According to ML-r²SCAN, FrScCr2O8 (P1) has an index of refraction (n) of 1.80.
At the ML-r²SCAN level, Sc2Ni2Ga (C2/c) shows a reflectivity at 650 nm of 55.6 %.
According to ML-r2SCAN+rVV10, a film of Rb2HgO2(001) on Nd2O3(0001), coincidence cell 2 has an interface dipole Δ of -1.04 eV.
At the ML-r2SCAN+rVV10 and r2SCAN level, Cs2La2Ag2SnTeSe6 (Imm2) shows a maximum thickness-mode electromechanical coupling coefficient k_t² of 0.99 %.
According to ML-r2SCAN+U+rVV10, K2ScI4 (I4/mmm) has a luminous transmittance of a 10 nm thick film of 97 %.
According to ML-r2SCAN+rVV10 and r2SCAN, BaSr3SnS6 (Cc) has a ΣI_IR of 3605 km/mol.
According to ML-r²SCAN, Y2MgRuCo (P4/mmm) has a lowest-energy plasmon of 12.2 eV.
According to ML-r²SCAN, Y4Cu5Ir (P4/mmm) has a lowest bare plasma energy over all polarisations of 3.22 eV.
According to ML-r2SCAN+rVV10, Sn4BiSb (Pmmm) has an imaginary part of the dielectric constant due to interband transitions at 1 eV of 42.2.
According to ML-r²SCAN, LiLaF4 (I41/a) has a stiffness matrix element C11 of 116 GPa.
According to ML-r²SCAN, Fe3NiCs4 (I4/mmm) has an rms band velocity at the Fermi level of 2.00 ×10⁵ m/s.
According to ML-r2SCAN+U and HSE06, BaGa2F6 (C2/c) has an ε_0 − ε_∞ of 6.5.
At the ML-r²SCAN level, SrCu2As2 (I4/mmm) shows a minimum reflectance of the dip of 34.1 %.
At the ML-r²SCAN level, MgCr2HfS6 (R3) shows a conduction-band effective mass along c of 1.27 m₀.
At the ML-r²SCAN level, Ba3MgSn2 (Ibam) shows a non-SOC r2SCAN band gap of 0.25 eV.
At the ML-r²SCAN level, MoAs2Se (C2/m) shows a Debye temperature θ_D of 307 K.